Machine-learning estimates, not calculations

Formula	Method	Remark	Work of separation (WoS) [J/m2]
gold(111)/silver sulfate (001) junction	surrogate r²SCAN+rVV10	this method failed a lab check: work of separation	0.98
diyttrium carbide (10-14)/indium(110) junction	surrogate r²SCAN+rVV10	-	1.83
P63/mmc Zn(10-10) on P6222 NbSi2(10-11)	surrogate r²SCAN+rVV10	-	2.35
thallium hexachloroplatinate (111)/hexagonal boron nitride (0001) junction	surrogate r²SCAN+rVV10	-	0.35